Output of a DFT surrogate for known or invented materials (not calculations)

Calculations on F replacing S in GaS (P-6m2, hexagonal) with ML-r2SCAN+rVV10 with HSE06 band edges (remark: further charges may be stable) yield a (+1/0) charge transition level above the VBM of 1.17 eV.